crystal & symmetry & theory & valence spin splitting [meV] \\
\hline
Sr$_2$BaAs$_2$ & P$\bar{3}$m1 & ML-r2SCAN+SOC & 0.00 \\
C$_{15}$H$_{15}$F$_2$NO$_3$ & P$\bar{1}$ & ML-r2SCAN+SOC & 0.00 \\
PrBaBr$_5$ & C2/c & ML-r2SCAN+SOC & 0.00 \\
AuAgSe$_3$F$_6$ & C2/m & ML-r2SCAN+SOC & 0.00 \\